# Predictions of a model fitted to DFT for known or invented materials (not first-principles results)

formula  symmetry  system  method  remark  result
non-crystalline Ga22Sb27Se15Te36  -  -  an ML model of a learned potential  -  mass density 5.48 g/cm³
non-crystalline Mg55S15Se14Te16  -  -  ML-r2SCAN with HSE06's shift  a learned potential made the glass; this method failed a lab check  estimated Tauc gap energy E_T 2.42 eV
O3SiTl2  Pc, monoclinic  -  ML-r2SCAN, quasi-harmonic to first order  -  mean linear thermal expansion coefficient at 300 K from r2SCAN 17.6 10⁻⁶/K
Ti  P63/mmc  dilute Zn solute  ML-DFT-r2SCAN  -  solution enthalpy referenced to the pure solute element -0.25 eV
Ga0.875In0.125Sb/Ga0.6875In0.3125P heterostructure (substrate: CdTe(001))  -  -  ML-HSE06 with spin–orbit coupling  this method failed a lab check  valence band lineup (In0.125Ga0.875Sb measured from In0.3125Ga0.6875P) 0.40 eV
GaGdMgO4  Pnma, orthorhombic  V_O  ML-DD-RSH-CAM  further charges may be stable  transition level ε(+/0) measured from the VBM 4.38 eV
MoSe2 (0001)/TaVO5 (010) heterostructure  -  -  ML-r2SCAN+rVV10 with HSE06 band edges  -  valence band lineup (MoSe2 measured from TaVO5) 3.22 eV
Ba2InMoO6  R32  -  ML-r2SCAN+U  -  estimated band gap E_g 1.33 eV
CuPd (110)/MnP-type PtSi (011)  -  -  ML-r2SCAN+rVV10  this method failed a lab check  work of separation W_sep 3.18 J/m2
Ba5B4O10F2  C2/c  -  ML-DFT-r2SCAN  -  electronic dielectric constant 2.89
β-Ga2O3/β-LuGaO3 on β-Al1.25Ga0.75O3(001)  -  -  an ML model of a dielectric-dependent hybrid with spin–orbit coupling  this method failed a lab check  valence band lineup (β-Ga2O3 measured from β-LuGaO3) -0.36 eV
Ca3InZn3(111) surface  C2/m, monoclinic  -  ML-DFT-PBEsol  -  electron work function 2.96 eV
non-crystalline Ba0.63Si0.37OxNy (N/(N+O) = 0.32)  -  -  ML-r2SCAN with HSE06's shift  a learned potential made the glass; this method failed a lab check  estimated Tauc gap energy E_T 3.29 eV
K2Pd3S6U(010) surface  Fmmm, orthorhombic  -  ML-DFT-r2SCAN  -  surface formation energy 0.25 J/m2
AlGaSe6Zn3  R3, rhombohedral  Li_Zn  ML-DD-RSH-CAM  further charges may be stable  transition level ε(0/-) measured from the VBM 0.79 eV
BiIn2O6Sc  R3, rhombohedral  O_i  ML-r2SCAN with HSE06 band edges  further charges may be stable  transition level ε(+/0) measured from the VBM 0.53 eV